# ML estimates for materials that may not exist (not calculations)

When amorphous silicon aluminum oxynitride (Al/(Si+Al) = 0.21, N/(N+O) = 0.46) is calculated with ML-r2SCAN+rVV10 (remark: a learned potential made the glass), the Young modulus is 163 GPa.